Estimated by a model fitted to DFT

formula & symmetry & case & method & result \\
\hline
HfZrO4 & Pc & Si at a site normally held by O next to the Fe_Zr substitutional defect, an ordered alloy & surrogate HSE06 & binding energy associated with Fe_Zr(-1) + Si_O(+2) → Fe_Zr–Si_O(+1) 2.48 eV \\
zinc-blende CdTe & - & carbon replacing a cadmium atom next to sodium on the cadmium site & ML-predicted HSE06 & energy lowering upon pairing, C_Cd(+2) + Na_Cd(-1) → C_Cd–Na_Cd(+1) 0.82 eV \\
hafnon, HfSiO4 & - & substitutional Mo on the Si sublattice paired with Sn on the Hf site & ML-HSE06 & binding energy associated with Mo_Si(+2) + Sn_Hf(0) → Mo_Si–Sn_Hf(+2) 0.1 eV \\
α-Al2O3 & - & Y-on-Al substitution adjacent to a single Zr atom replacing Al & ML-HSE06 & reaction energy gain for Y_Al(0) + Zr_Al(+1) → Y_Al–Zr_Al(+1) 0.19 eV \\
diamond cubic Si & Fd-3m & Sb_Si-Zn_Si pair & estimated HSE06 & neutral complex dissociation energy 1.69 eV \\
β-Ga2O3 & C2/m & Li interstitial beside a C interstitial & ML-estimated HSE06 & association energy for C_i(0) + Li_i(+1) → C_i–Li_i(+1) 0.44 eV \\
InGaZnO4 & P2/m & complex of the V_Ga defect and Ta on the Zn sublattice at nearest-neighbour separation, an ordered alloy & ML-HSE06 & binding energy for E_F pinned at the valence band's top 0.33 eV \\
monoclinic ZrO2 & - & Al on Zr's site next to Zn on Zr's site & surrogate HSE06 & binding energy with the Fermi level at mid-gap -0.03 eV \\
wurtzite GaN & - & Ga atom at an interstitial site paired with a K atom at an interstitial site & ML-HSE06 & neutral complex dissociation energy 0.28 eV \\
fluorite CaF2 & - & single Zr atom replacing Ca and Ta at a site normally held by Ca on neighbouring sites & estimated HSE06 & complex binding energy for total charge +2 0.23 eV \\
monoclinic HfO2 & P21/c & complex of an As_O substitution and Sr at a Hf site & ML-HSE06 & binding energy (positive if they attract) (As_O(+5) + Sr_Hf(-2) → As_O–Sr_Hf(+3)) 3.34 eV \\
zinc-blende GaAs & - & Si_Ga substitution beside a C_Ga substitution & ML-HSE06 & binding energy (positive if they attract) (C_Ga(+1) + Si_Ga(+1) → C_Ga–Si_Ga(+2)) -0.2 eV \\
zinc-blende InP & - & C_P-Cl_P pair & ML-predicted HSE06 & energy released by the reaction C_P(-1) + Cl_P(+2) → C_P–Cl_P(+1) 0.6 eV \\
periclase (MgO) & - & H_i-Mn_i pair & ML-estimated HSE06 & fixed-charge binding energy for H_i(+1) + Mn_i(0) → H_i–Mn_i(+1) 0.99 eV \\
2H-WSe2 & P63/mmc & Ga_W-Nb_W pair & ML-HSE06 & binding energy (attraction positive) for Ga_W(-1) + Nb_W(-1) → Ga_W–Nb_W(-2) -0.47 eV \\
zinc-blende BAs & - & nearest-neighbor pair of indium substituting for boron and a Ge_B substitution & ML-HSE06 & pair binding energy for a Fermi level at the valence band's top -0.24 eV \\
cassiterite (SnO2) & - & complex of a Ca atom occupying a Sn site and W replacing a Sn atom & ML-HSE06 & binding energy (positive if they attract) (Ca_Sn(-2) + W_Sn(+2) → Ca_Sn–W_Sn(0)) 2.23 eV \\
wurtzite AlN & P63mc & C interstitial as a nearest neighbour of S at a site normally held by N & ML-predicted HSE06 & Fermi-level-dependent binding energy at mid-gap 0.16 eV \\
bixbyite In2O3 & - & Nb on In's site next to interstitial O & surrogate HSE06 & pair binding energy for a Fermi level at mid-gap 0.63 eV \\
cubic diamond (C) & - & Ba_C-Si_C pair & ML-HSE06 & E_B (neutral) 1.79 eV \\
h-BN & P63/mmc & Fe interstitial next to one Y atom in place of a host B atom & surrogate HSE06 & energy released by the reaction Y_B(-1) + Fe_i(-1) → Y_B–Fe_i(-2) 1.5 eV \\
zircon, ZrSiO4 & - & Zn on the Zr sublattice with the Br-on-O substitution as its nearest neighbour & ML-estimated HSE06 & energy gain upon Br_O(+1) + Zn_Zr(-2) → Br_O–Zn_Zr(-1) 1.67 eV \\
quartz-type GeO2 & - & Li_Ge substitution next to a Li_i interstitial & ML-estimated HSE06 & binding energy with the Fermi level at mid-gap 2.6 eV \\
SiGe, ordered as zinc blende (the real alloy is random) & - & B substituting for Si and a single Sn atom replacing Si on neighbouring sites & ML-HSE06 & stabilization energy of the pair in B_Si(-1) + Sn_Si(0) → B_Si–Sn_Si(-1) 0.09 eV \\